Machine-learning estimates, not calculations

{"compound": "tetragonal Sn (110)/cubic ErMg (111)", "method": "ML-estimated r2SCAN+rVV10", "W_sep [J m-2]": 2.57}
{"compound": "cubic ThRh3 (100)/tetragonal BaTiO3 (100)", "method": "ML-estimated r2SCAN+rVV10", "remark": "this method failed a lab check: work of separation", "W_sep [J m-2]": 2.93}
{"compound": "Fm-3m RbI(100) on P2/c InNbO4(110)", "method": "ML-estimated r2SCAN+rVV10", "W_sep [J m-2]": 0.48}
{"compound": "tetragonal HfH2 (112)/cubic Co2MnSi (111)", "method": "ML-estimated r2SCAN+rVV10", "W_sep [J m-2]": 3.5}
{"compound": "cubic Sc3InN (100)/orthorhombic AuSn4 (010)", "method": "ML-estimated r2SCAN+rVV10", "W_sep [J m-2]": 2.01}
{"compound": "orthorhombic Bi2SiO5 (110)/orthorhombic CdP2 (100)", "method": "ML-estimated r2SCAN+rVV10", "W_sep [J m-2]": 0.82}
{"compound": "I4/mcm Mo5Si3(110) on Fm-3m Rb2SnCl6(100)", "method": "ML-estimated r2SCAN+rVV10", "remark": "this method failed a lab check: work of separation", "W_sep [J m-2]": 0.62}
{"compound": "Ca (111)/Sr-terminated SrZrO3 (101) interface", "method": "ML-estimated r2SCAN+rVV10", "remark": "this method failed a lab check: a work of adhesion's change between two substrates", "W_sep [J m-2]": 0.93}
{"compound": "cubic Ba3SnO (100)/orthorhombic Ca3Ti2O7 (100)", "method": "ML-estimated r2SCAN+rVV10", "remark": "this method failed a lab check: work of separation", "W_sep [J m-2]": 1.29}
{"compound": "hexagonal Zr3Al3C5 (0001)/cubic Si (111)", "method": "ML-estimated r2SCAN+rVV10", "remark": "this method failed a lab check: work of separation", "W_sep [J m-2]": 2.83}
{"compound": "cubic TiRe (100)/orthorhombic InBr (010)", "method": "ML-estimated r2SCAN+rVV10", "remark": "this method failed a lab check: work of separation", "W_sep [J m-2]": 1.63}
{"compound": "cubic NdB6 (111)/cubic MgPd (111)", "method": "ML-estimated r2SCAN+rVV10", "W_sep [J m-2]": 2.05}
{"compound": "cubic Ni (111)/tetragonal V5Si3 (110)", "method": "ML-estimated r2SCAN+rVV10", "W_sep [J m-2]": 4.56}
{"compound": "tetragonal Sr3Ti2O7 (001)/rhombohedral NdAlO3 (01-12)", "method": "ML-estimated r2SCAN+rVV10", "W_sep [J m-2]": 1.36}
{"compound": "orthorhombic TiGe2 (001)/cubic Na (100)", "method": "ML-estimated r2SCAN+rVV10", "W_sep [J m-2]": 0.92}
{"compound": "Pm-3m TiRe(111) on C2/m As2Te3(001)", "method": "ML-estimated r2SCAN+rVV10", "remark": "this method failed a lab check: work of separation", "W_sep [J m-2]": 3.77}